Estimates, from a fitted model

Columns: ML-estimated Debye characteristic temperature [kelvins]; ML-estimated thermal conductivity [W m⁻¹ K⁻¹]; ML-estimated highest phonon frequency [cm⁻¹]; ML-estimated CTE [10⁻⁶ K⁻¹]; ML-estimated mean atomic volume [Å^3]
Nb0.8Mn2.2 (P63/mmc, hexagonal), 420 6.6 310 13.5 13.4
ZrP1.71S0.29, 470 7.6 430 9.8 17.2
Se3NiAs (C2/m), 200 3.0 300 14.0 21
Ta1.7Ru0.3 (P4/mmm, tetragonal), 280 30 200 6.9 17.3
La2Pt0.75Ni0.25As2, 250 1.3 230 13.0 25
SrAu0.25Pd0.75Ge3, 260 22 230 16.4 21
ZrLa3As5, 270 6.4 240 13.2 24
Co2Fe0.22Cr0.78Si, 490 17 350 9.8 11.1